Estimated by a model fitted to DFT

W(110) on aluminium diboride-type MgB2(10−11) by surrogate r2SCAN+rVV10 (remark: this method has passed no lab check, and failed one on pairs that react) -> work of separation 4.3 J/m²
cubic Yb(110)/tetragonal Ag2BaGeS4(110) by surrogate r2SCAN+rVV10 (remark: this method failed a lab check: work of separation) -> work of separation 2.2 J/m²